Estimates for ideal, clean interfaces

ML-predicted r2SCAN+rVV10 run on γ-Ni(100)/cubic Ge(100) (remark: this method failed a lab check: work of separation) finished: work of separation per unit area = 3.04 J/m2
ML-predicted r2SCAN+rVV10 run on rhombohedral LiRhO2(10-14)/orthorhombic BaPdS2(110) finished: work of separation per unit area = 1.15 J/m2
ML-predicted r2SCAN+rVV10 run on cubic LaRh2(111)/cubic YB12(111) finished: work of separation per unit area = 4.53 J/m2
ML-predicted r2SCAN+rVV10 run on face-centered cubic Au(100)/chalcopyrite MgGeP2(100) (remark: this method failed a lab check: work of separation) finished: work of separation per unit area = 1.75 J/m2
ML-predicted r2SCAN+rVV10 run on Pm-3n Nb3Ge(111) on Pnma Pt3Ge2(001) finished: work of separation per unit area = 3.51 J/m2
ML-predicted r2SCAN+rVV10 run on cubic LaCd(110)/tetragonal WSi2(110) finished: work of separation per unit area = 2.64 J/m2
ML-predicted r2SCAN+rVV10 run on hexagonal Dy(10-10)/NaCl-type KI(100) (remark: this method failed a lab check: work of separation) finished: work of separation per unit area = 0.35 J/m2
ML-predicted r2SCAN+rVV10 run on V(110)/TiO2-terminated cubic perovskite-structured BaTiO3(001) (remark: this method failed a lab check: a work of adhesion's change between two substrates) finished: interface separation energy = 3.42 J/m2